Machine-learning estimates, not calculations

* alpha-Al$_{2}$O$_{3}$, P–Zn defect pair (P$_{\mathrm{Al}}$–Zn$_{\mathrm{Al}}$): ML-HSE06 (remark: shallow levels aren't counted) (+2/+1) defect level above the top of the valence band 0.19 eV